* tetragonal CsCl₂(100) surface (#88), from the bulk band edges: ML-HSE06 ionisation energy 7.2 eV
* CaMg₂Sb₂(0001) [P3̄m1] on top of Pr₂O₃(0001) [P3̄m1]: ML-r²SCAN+rVV10 (remark: this method failed a lab check) work of separation per unit area 1.0 J/m^2
* InAlSb (In fraction 0.8125)/InSb heterojunction on AlSb(110): ML-HSE06 + spin-orbit coupling (remark: this method failed a lab check) conduction-band edge of the second layer above that of the first layer -0.2 eV
* GaAs/InAlP (In fraction 0.75) heterojunction on InP(001): ML-HSE06 + spin-orbit coupling (remark: this method failed a lab check) valence-band edge of the first layer above that of the second layer 0.7 eV
* AlGaAs (Al fraction 0.1875)/InAlP (In fraction 0.5) heterojunction on InP(001): ML-HSE06 + spin-orbit coupling (remark: this method failed a lab check) conduction-band edge of the second layer above that of the first layer 0.2 eV
* orthorhombic RaLaCuTe₃ (#63): ML-r²SCAN+rVV10 hole mass 0.7 m₀
* Y3InTe6 (I41/amd): ML-r²SCAN and r²SCAN+rVV10 ε∞ 9
* triclinic Rb₂Fe(PO₄)₂ (#2): ML-r²SCAN+U hole mass 11 m₀
* tetragonal BaPdMn₆ (#123): ML-r2SCAN intraband plasma frequency 2.6 eV
* tetragonal Ba₈CaMg₇As₈F₈ (#119): ML-PBEsol elastic shear modulus 29 GPa
* orthorhombic Y₂MgS₄ (#62), gold replacing yttrium, in the growth regime where the defect forms most readily: ML-r²SCAN+rVV10 with HSE06 band edges (remark: further charges may be stable) formation energy with the Fermi level at midgap 1.7 eV
* Zr₂Ga on a Ga₂AsSb(001) substrate: ML-r²SCAN with HSE06 band edges (remark: this method failed a lab check) Schottky barrier to the conduction band 0.0 eV
* monolayer ZrS3 on As(01-12): ML-r²SCAN+rVV10 with HSE06 band edges (remark: this method failed a lab check) Schottky barrier to the conduction band 0.2 eV
* a-Ge–Sb–Te–Se (53 at.% Ge, 7 at.% Sb, 15 at.% Te and 25 at.% Se): ML-r²SCAN+D3 (remark: a learned potential made the glass) formation energy per atom (ΔEf) 0.0 eV/atom
* triclinic Sr₄ZrAl₂Si₂O₁₃ (#2), hydrogen interstitial, in the growth regime where the defect forms most readily: ML-r²SCAN with HSE06 band edges (remark: further charges may be stable) formation energy with the Fermi level at midgap 1.0 eV
* amorphous titanium silicon oxide (Si/(Ti+Si) = 0.34): ML-r²SCAN+rVV10 (remark: a learned potential made the glass) Young's modulus of elasticity 87 GPa
* amorphous Ge52Nb48 oxide: ML-r2SCAN (remark: a learned potential made the glass) low-frequency dielectric constant 11
* monoclinic vanadium pentoxide (#11), fluorine replacing oxygen: ML-r²SCAN+rVV10 with HSE06 band edges (remark: further charges may be stable) transition level ε(1+/0) measured from the VBM 2.3 eV
* AgRhTe4 (P21/c), (001) surface: ML-r²SCAN+rVV10 WF 4.7 eV
* N in Ta at 550 K: ML-r2SCAN Gibbs free energy of grain boundary segregation -1.3 eV
* a-Si-B-O-N (cation ratio Si:B = 85:15, N/(N+O) = 0.81): ML-r²SCAN+rVV10 (remark: a learned potential made the glass) density ρ 2.9 g/cm3
* amorphous Ga₂Sn₂O₇ deposited on GaN: ML-r²SCAN with hybrid band edges (remark: a learned potential made the glass; this method failed a lab check) conduction-band edge of the insulator above that of the semiconductor -0.8 eV
* SnO₂(100)/Sb(0001) interface: ML-r²SCAN+rVV10 with HSE06 band edges Schottky barrier to the conduction band -0.6 eV
* orthorhombic SrLa₃Hf₄Sc₁₂ (#35): ML-r2SCAN predicted energy band gap 0.0 eV
* Fm-3m Au(111) on Fm-3m NiO(100): ML-r²SCAN+rVV10 with HSE06 band edges (remark: this method failed a lab check) Schottky barrier to the conduction band 3.0 eV
* tetragonal CaMg₄CN₂ (#123): ML-r2SCAN B0 100 GPa
* LiCu3 (Pm-3m), (110) surface: ML-r2SCAN WF 3.8 eV
* CaSn₀.₅Ge₀.₅O₃/SrSnO₃ heterojunction on NaTa₀.₅Nb₀.₅O₃(001): an ML model of a dielectric-dependent hybrid + spin-orbit coupling (remark: this method failed a lab check) valence-band edge of the first layer above that of the second layer 0.1 eV
* VPd₂ on a Si(111) substrate, with Sb segregation: ML-r²SCAN with HSE06 band edges (remark: this method failed a lab check) Schottky barrier to the conduction band 0.5 eV
* ZnMgS (Zn fraction 0.25)/SiGe (Ge fraction 0.375) heterojunction on Si₀.₈₇₅Ge₀.₁₂₅(001): ML-HSE06 + spin-orbit coupling (remark: this method failed a lab check) valence-band edge of the first layer above that of the second layer -2.2 eV
* a-HfTaLaOx (Hf:Ta:La = 63:22:15): ML-r²SCAN+rVV10 (remark: a learned potential made the glass) density ρ 8.6 g/cm3
* CuHfO3 (C2/m), (11-1) surface, from the bulk band edges: ML-r2SCAN ionisation energy 6.1 eV